Within ML-r2SCAN meta-GGA, a (1 0 5) slab of tetragonal ScZr4Pd5 (P4/mmm, No. 123) is found to have a surface energy per unit area of 1.46 J/m^2. Within ML-HSE06 + spin-orbit coupling, In0.625Ga0.375P/GaAs0.625P0.375 on In0.25Ga0.75As(110) (remark: this method failed a lab check) is found to have a conduction band offset (GaAs0.625P0.375 relative to In0.625Ga0.375P) of -0.07 eV. Within ML-r2SCAN with HSE06's shift, boron magnesium silicon oxynitride glass (B0.65Mg0.27Si0.08O0.522N0.589) (remark: a learned potential made the glass; this method failed a lab check) is found to have a predicted optical band gap Eg from the Tauc plot of 4.91 eV. Interstitial Ga in tetragonal K6Ta2TiGa4O16 (P-4, No. 81) (under the most favorable growth conditions for the defect) was studied in ML-r2SCAN with HSE06 band edges (remark: further charges may be stable), where its ΔHf (EF = E_VBM + Eg/2) equals 1.07 eV.